Estimates, from a fitted model

GaGeAsSe displays an ML-estimated band gap of 0.94 eV.
Lu1.99Tb0.01O2S displays an ML-estimated band gap of 4.78 eV.
Rb2NaPrF6 displays an ML-estimated formation enthalpy of -3.5 eV/atom.